Estimated by a model fitted to DFT

We ran ML-r2SCAN+rVV10 on Hf(0001) in contact with W5Si3-structured W$_5$Si$_3$(101) (remark: this method has passed no lab check, and failed one on pairs that react) and found that its work of separation is 4.52 J/m^2.
We ran ML-r2SCAN+rVV10 on LaRu$_2$(100) on LaGaO$_3$(100) (remark: this method failed a lab check: work of separation) and found that its work of separation is 1.83 J/m^2.
When AgYTe$_2$(101) on SrF$_2$(111) is calculated with ML-r2SCAN+rVV10, the work of separation is 0.48 J/m^2.
When Pnma LaFeO3(110) on R-3c LaAlO3(10-11) is calculated with ML-r2SCAN+rVV10, the work of separation is 3.74 J/m^2.
We ran ML-r2SCAN+rVV10 on Mo$_2$B(101) on Te(10-10) (remark: this method failed a lab check: work of separation) and found that its work of separation is 2.85 J/m^2.
We ran ML-r2SCAN+rVV10 on SrS(100) on Nb$_2$Se$_9$(001) and found that its work of separation is 0.43 J/m^2.
When MgB$_7$(011) on PbSe(110) is calculated with ML-r2SCAN+rVV10, the work of separation is 1.4 J/m^2.
We ran ML-r2SCAN+rVV10 on Sc$_5$Si$_3$(0001) on Li(111) and found that its work of separation is 1.84 J/m^2.
We ran ML-r2SCAN+rVV10 on Ni$_2$In$_3$(10-10) on HfO$_2$(010) (Pbca) (remark: this method failed a lab check: work of separation) and found that its work of separation is 1.14 J/m^2.
We ran ML-r2SCAN+rVV10 on Pm-3m YAg(100) on Fm-3m NdSe(100) and found that its work of separation is 1.36 J/m^2.
We ran ML-r2SCAN+rVV10 on SiO$_2$(001) (I-42d) on InSe(0001) (P6$_3$/mmc) and found that its work of separation is 0.6 J/m^2.
We ran ML-r2SCAN+rVV10 on InGaN$_2$(010) [wurtzite (10-10)] on ZnO(0001)B and found that its work of separation is 2.27 J/m^2.
When ZrRh$_3$(100) on PtGeSe(010) is calculated with ML-r2SCAN+rVV10 (remark: this method failed a lab check: work of separation), the work of separation is 2.56 J/m^2.
When Cu(110) on Si(110) is calculated with ML-r2SCAN+rVV10 (remark: this method failed a lab check: work of separation), the work of separation is 2.94 J/m^2.
We ran ML-r2SCAN+rVV10 on Hf(10-11) on Sr(10-10) and found that its work of separation is 1.71 J/m^2.
We ran ML-r2SCAN+rVV10 on hexagonal Co(10-10) on NiSi(111) and found that its work of separation is 4.16 J/m^2.
We ran ML-r2SCAN+rVV10 on Ag(110) on SrN$_6$(001) (remark: this method failed a lab check: work of separation) and found that its work of separation is 0.5 J/m^2.
We ran ML-r2SCAN+rVV10 on P4/mmm FePd(001) on P4/mcc NbTe4(110) and found that its work of separation is 2.12 J/m^2.
We ran ML-r2SCAN+rVV10 on Ta$_5$B$_6$(010) on Zr$_3$AlN(001) and found that its work of separation is 4.04 J/m^2.
We ran ML-r2SCAN+rVV10 on CdCl$_2$(0001) on LuTaO$_4$(010) and found that its work of separation is 0.27 J/m^2.
When I4/mcm Ta2Ni(110) on P63/mmc Er(0001) is calculated with ML-r2SCAN+rVV10, the work of separation is 3.88 J/m^2.
When Ag$_2$F(01-11) on Ba$_2$In$_2$O$_5$(100) is calculated with ML-r2SCAN+rVV10 (remark: this method failed a lab check: work of separation), the work of separation is 1.41 J/m^2.
We ran ML-r2SCAN+rVV10 on Fe(110) on Nb$_2$Se(100) and found that its work of separation is 3.05 J/m^2.
We ran ML-r2SCAN+rVV10 on K(110) in contact with C(001) (diamond type) (remark: this method failed its lab check) and found that its work of separation is 1 J/m^2.